{"compound": "WSSe monolayer (S side down)/V(110) interface", "method": "ML-r2SCAN+rVV10", "ideal work of separation (unrelaxed) [J m⁻²]": 1.90}
{"compound": "Cs2ZnSn", "space_group": "P3121", "system": "(0001) surface", "method": "ML-r2SCAN+rVV10", "valence band maximum below the vacuum level [eV]": 1.61}
{"compound": "Mn1 Rb2 Se2", "space_group": "Ibam", "system": "(101)-oriented surface, from the bulk band edges", "method": "ML-HSE06", "valence band maximum below the vacuum level [eV]": 3.95}
{"compound": "In2SnO5", "space_group": "I41/amd", "system": "at 300 K", "method": "ML-r2SCAN", "isotopically pure lattice thermal conductivity [W/mK]": 2.30}